A fitted model's guesses

When the NiSi(210)–Cd(0001) interface is calculated with ML-r2SCAN+rVV10 (remark: this method failed a lab check), the interfacial work of separation is 1.66 J/m². We ran ML-r2SCAN+rVV10 on the SnO$_{2}$(110)–W(110) interface (remark: this method failed a lab check) and found that its interfacial work of separation is 2.58 J/m².